film of TaW on amorphous Al2O3
functional: ML-r2SCAN
remark: a learned potential made the glass; this method failed a lab check
effective work function of the metal on the dielectric: 3.9 eV

CuMgV2O6 (space group #14), Va(Mg)
functional: ML-r²SCAN with HSE06 band edges
remark: further charges may be stable
(0/-) thermodynamic transition level above the valence band edge: 0.5 eV